# ML estimates for materials that may not exist

We ran ML-r2SCAN on Mg3ZnSi2S8 [R-3m] and found that its r2SCAN gap without SOC is 2.2 eV.

When CdIn2Te2Se2 [P1] is calculated with ML-r2SCAN, the r2SCAN gap without SOC is 1.3 eV.